# Properties predicted by machine learning for known or invented materials

Mg$_4$TeSe$_3$ [P3m1], (11-20) slab | ML-r2SCAN meta-GGA | surface energy γ 0.43 J m⁻²